Machine-learning estimates, not calculations

Formula & Symmetry & Case & Functional & Remark & Result \\
\hline
monoclinic HfO2 & P21/c & complex of substitutional As on the Hf sublattice and a Nb atom occupying a Hf site & ML-estimated HSE06 & shallow levels aren't counted & thermodynamic 0/-1 level above the valence band 4.03 eV \\
α-Al2O3 & - & Sr on the Al sublattice as a nearest neighbour of Ga occupying one Al site & estimated HSE06 & shallow levels aren't counted & ε(+1/0) above the valence band maximum 0.8 eV \\
diamond cubic Si & Fd-3m & extra Co atom between lattice sites as a nearest neighbour of one Pt atom in place of a host Si atom & ML-estimated HSE06 & - & binding energy (positive if they attract) (between neutral defects) 1.24 eV \\
zinc-blende ZnSe & F-43m & Si in place of one Zn atom paired with a missing Zn atom & ML-estimated HSE06 & shallow levels aren't counted & location of ε(+1/0) above the valence band edge 0.13 eV \\